Task: estimate the ML-DFT-r2SCAN result for PtInGa (No. 166).
Answer: bulk modulus K 110 GPa

Task: estimate the ML-DFT-r2SCAN result for Cs₄RbLi₂P₃O₁₁ (No. 2).
Answer: bulk modulus K 31.4 GPa

Q: What does ML-DFT-r2SCAN give for LuAu₂Re (No. 225)?
A: The bulk modulus K is 155 GPa.

Task: estimate the ML-DFT-r2SCAN result for NiPd₂RuPt₁₀ (No. 62).
Answer: bulk modulus K 249 GPa

Task: estimate the ML-r²SCAN+rVV10 result for MgPNS2 (P21/c).
Answer: bulk modulus K 40.3 GPa

Q: What does ML-DFT-r2SCAN give for La₄Zr₃SiO₁₄ (No. 12)?
A: The bulk modulus K is 154 GPa.

Task: estimate the ML-DFT-r2SCAN result for ScZrZn₆ (No. 123).
Answer: bulk modulus K 97 GPa

Task: estimate the ML-DFT-r2SCAN result for Y₈CoAl₂ (No. 12).
Answer: bulk modulus K 50.3 GPa

Q: What does ML-DFT-r2SCAN give for magnesium metavanadate (No. 14)?
A: The bulk modulus K is 101 GPa.

Q: What does ML-DFT-r2SCAN give for Ta₃Ru₈Sn₅ (No. 123)?
A: The bulk modulus K is 221 GPa.

Task: estimate the ML-DFT-r2SCAN result for Cu₄Sn₅As₅Au₆ (No. 8).
Answer: bulk modulus K 86 GPa

Task: estimate the ML-DFT-r2SCAN result for In₄Ga₅Sn₂ (No. 10).
Answer: bulk modulus K 47.3 GPa

Q: What does ML-DFT-r2SCAN give for ScTi₂VB₈ (No. 69)?
A: The bulk modulus K is 246 GPa.

Q: What does ML-DFT-r2SCAN give for K₂Te₂PdO₂F₁₂ (No. 146)?
A: The bulk modulus K is 17.9 GPa.

Q: What does ML-DFT-r2SCAN give for Rb₃MgSbSe (No. 160)?
A: The bulk modulus K is 15.2 GPa.

Q: What does ML-DFT-r2SCAN give for RhZnCuGa (No. 216)?
A: The bulk modulus K is 166 GPa.

Task: estimate the ML-DFT-r2SCAN result for ordered LaCuSe₁.₅S₀.₅ (No. 4).
Answer: bulk modulus K 66 GPa

Q: What does ML-r²SCAN+rVV10 give for C₂H₈Cl₃InN (No. 2)?
A: The bulk modulus K is 12.3 GPa.

Task: estimate the ML-r²SCAN+rVV10 result for Y₁₄Ta₂W₂N₁₉ (No. 57).
Answer: bulk modulus K 192 GPa

Q: What does ML-r²SCAN+rVV10 give for ScIn₂₆Sb₂₇ (No. 216)?
A: The bulk modulus K is 45.2 GPa.

Task: estimate the ML-DFT-r2SCAN result for NaBiTiZrS₆ (No. 1).
Answer: bulk modulus K 29.6 GPa

Q: What does ML-DFT (LDA) give for CaCu₂Sb₂ (No. 129)?
A: The bulk modulus K is 79 GPa.

Q: What does ML-DFT-r2SCAN give for Sr₂HfSi₄O₁₂ (No. 166)?
A: The bulk modulus K is 131 GPa.

Task: estimate the ML-DFT-PBEsol result for BaPt (No. 63).
Answer: bulk modulus K 50.0 GPa